ML estimates for materials that may not exist:

| Formula | Symmetry | System | Theory | Remark | Result |
|---|---|---|---|---|---|
| CdC4N2F4Cl2 | #12 | fluorine vacancy defect (VF) | ML-r2SCAN+rVV10 with HSE06 band edges | further charges may be stable | (0/+) CTL above the VBM 1.65 eV |
| I-doped Mo at 800 K | - | - | ML-DFT (r2SCAN) | - | free energy of grain boundary segregation -1.70 eV |
| amorphous SiYAlON (27.8 at.% Si, 8 at.% Y, 2.3 at.% Al, 43.3 at.% O and 18.6 at.% N) | - | - | ML-DFT (r2SCAN) | a learned potential made the glass | ΔE_form -2.48 eV atom⁻¹ |
| Er7OsBr12 | R-3 | - | ML-r2SCAN+rVV10 | 4f levels left out | estimated band gap 0.06 eV |
| Ni(001) on WO3(001) (monoclinic tungsten trioxide structure) | - | - | ML-r2SCAN+rVV10 with HSE06 band edges | - | n-type SBH 0.21 eV |
| TiSi2 (111) (Fddd) covered by cubic Mo (111) | - | - | ML-r2SCAN+rVV10 | this method failed a lab check | work of interfacial separation 4.34 J/m2 |
| AlAu4Ba2Si3 | #115 | - | ML-DFT (r2SCAN) | - | shear modulus G 39.2 GPa |
| Ti6Co5Li (110) surface | #39 | - | ML-r2SCAN+rVV10 | - | vacuum work function 3.80 eV |
| amorphous Si0.85Al0.15O1.73N0.13 | - | - | ML-DFT (r2SCAN) | a learned potential made the glass | ΔE_form -2.77 eV atom⁻¹ |
| single-layer BiOI supported on Fe (110) | - | - | ML-r2SCAN+rVV10 with HSE06 band edges | this method failed a lab check | n-type SBH -0.60 eV |
| ZrCu5 on AlGaN2(10-10) | - | - | ML-r2SCAN with HSE06 band edges | this method failed a lab check | n-type SBH 1.52 eV |
| NaSrMn2H2As3O12 (010) surface | #15 | from the bulk band edges | ML-hybrid DFT (HSE06) | - | ionisation energy 6.52 eV |
| Hg8SrBa | #148 | - | ML-DFT (r2SCAN) | - | E_form -0.39 eV atom⁻¹ |
| CsYBeP2 | P3m1 | - | ML-DFT (r2SCAN) | - | estimated band gap 0.69 eV |
| cubic Na (100)/orthorhombic Ca3SiO (110), coincidence cell 3 | - | - | ML-r2SCAN+rVV10 with HSE06 band edges | this method failed a lab check | n-type SBH 0.54 eV |
| Fe2MnMg3O8 | #4 | - | ML-r2SCAN+U | - | effective mass of a hole (m*_h) 4.6 m_e |
| AuNiTi | #129 | - | ML-DFT (r2SCAN) | - | bulk modulus B 174 GPa |
| Ho2Hf2O7 | C2/m | interstitial Cu | an ML model of the study of a defect (r2SCAN, against HSE06's band edges) | further charges may be stable | defect formation energy at mid-gap under the most favorable growth conditions 1.45 eV |
| Ca5Re3Ge2Mo3Pt | R3m | - | ML-DFT (r2SCAN) | - | intraband plasma frequency 2.60 eV |
| UGaKCl6 | #163 | - | ML-hybrid DFT (HSE06) | - | high-frequency dielectric constant 2.90 |
| AlAu3Ba2 (20-25) surface | #166 | - | ML-DFT (r2SCAN) | - | vacuum work function 2.36 eV |
| SrNd2Os3Ge9 | P1 | - | ML-DFT (r2SCAN) | - | bulk modulus B 105 GPa |
| NaLiPdCl4 | C222 | - | ML-DFT (r2SCAN) | - | estimated band gap 1.62 eV |
| Si4C | P1 | - | ML-DFT (r2SCAN) | - | intraband plasma frequency 1.06 eV |
| Fr2AgSbTe4 | Fddd | - | ML-r2SCAN+rVV10 | - | shear modulus G 5.1 GPa |
| CsSbSe2 | R-3m | (10-14) surface | ML-DFT (r2SCAN) | - | ionisation energy 3.97 eV |
| DyBiO4 | C2/c | (010) surface, from the bulk band edges | ML-hybrid DFT (HSE06) | 4f levels left out | ionisation energy 8.74 eV |
| hexagonal Ta2GaC (0001)/triclinic In4Sn3O12 (001) | - | - | ML-r2SCAN+rVV10 with HSE06 band edges | this method failed a lab check | n-type SBH -0.61 eV |
| C24H24SN2O8 | #2 | - | ML-r2SCAN+rVV10 | - | effective mass of a hole (m*_h) 11.7 m_e |
| Au2Al3Ti3 | #25 | - | ML-DFT (r2SCAN) | - | E_form -0.49 eV atom⁻¹ |
| TaNiSr4O8 | #65 | - | ML-r2SCAN+U | - | bulk modulus B 125 GPa |
| amorphous Hf58Ta42 oxide | - | - | ML-r2SCAN+rVV10 | a learned potential made the glass | volumetric mass density 8.76 g/cm3 |